Learned estimates of DFT results for materials that may not exist (not calculations):

Formula  Space group  Theory  low-frequency dielectric constant
Ni3V2O8  P4332, #212  ML-r2SCAN+U and HSE06  9.3